Machine-learning estimates, not calculations

When F on Ge's site next to Pd on Ge's site in diamond-cubic Ge (Fd-3m) is calculated with surrogate HSE06, the Eb for F_Ge⁺ + Pd_Ge⁻ ⇌ (F_Ge–Pd_Ge)⁰ (positive = bound) is 1.88 eV.

We ran ML-predicted HSE06 on a nearest-neighbor Mn_Ga–S_N pair in GaN and found that its Eb for Mn_Ga⁰ + S_N⁺ ⇌ (Mn_Ga–S_N)⁺ (positive = bound) is 0.48 eV.

When a nearest-neighbor Al_Hf–V_Hf pair in ferroelectric orthorhombic HfO₂ is calculated with ML-predicted HSE06, the Eb for Al_Hf⁰ + V_Hf⁰ ⇌ (Al_Hf–V_Hf)⁰ (positive = bound) is 1.16 eV.

When a nearest-neighbor In_Sn–Na_Sn pair in α-SnO (P4/nmm, No. 129) is calculated with ML-HSE06, the Eb for Fermi level at the conduction band minimum (positive = bound) is -0.25 eV.

When Se on Si's site next to interstitial Li in diamond cubic Si (Fd-3m) is calculated with ML-HSE06, the Eb for Se_Si⁰ + Liᵢ⁺ ⇌ (Se_Si–Liᵢ)⁺ (positive = bound) is 0.49 eV.

We ran ML-predicted HSE06 on a nearest-neighbor Li_Al–Si_Al pair in corundum (Al₂O₃) and found that its Eb for Li_Al⁰ + Si_Al⁺ ⇌ (Li_Al–Si_Al)⁺ (positive = bound) is 0.48 eV.

We ran surrogate HSE06 on a nearest-neighbor Cuᵢ–Naᵢ pair in monoclinic ZrO₂ and found that its Eb for neutral defects (positive = bound) is 1.17 eV.

When Ge on Ga's site next to interstitial Cl in β-Ga2O3 (C2/m) is calculated with ML-estimated HSE06, the Eb for Ge_Ga⁺ + Clᵢ⁰ ⇌ (Ge_Ga–Clᵢ)⁺ (positive = bound) is -0.04 eV.

We ran ML-HSE06 on a nearest-neighbor S_C–Feᵢ pair in diamond (C) and found that its Eb for S_C⁺ + Feᵢ⁰ ⇌ (S_C–Feᵢ)⁺ (positive = bound) is 1.63 eV.

We ran ML-estimated HSE06 on a nearest-neighbor Sn_Si–V_N pair in sinoite (Si₂N₂O) and found that its Eb for Sn_Si⁰ + V_N⁰ ⇌ (Sn_Si–V_N)⁰ (positive = bound) is 2.02 eV.

When a nearest-neighbor Li_Zn–W_Ga pair in InGaZnO₄ (P2/m, No. 10) (atomically ordered alloy) is calculated with ML-estimated HSE06, the Eb for Fermi level in the middle of the gap (positive = bound) is 1.2 eV.

When a nearest-neighbor Ag_Al–Cᵢ pair in AlN is calculated with ML-predicted HSE06, the Eb for neutral defects (positive = bound) is 3.97 eV.